Learned estimates of DFT results for materials that may not exist (not simulated directly)

Crystal	Space group	System	Functional	κ_lat without phonon-isotope scattering [W/mK]
orthorhombic ScLu2LaTe6	Cmc21	at T = 300 K	ML-r2SCAN	1.2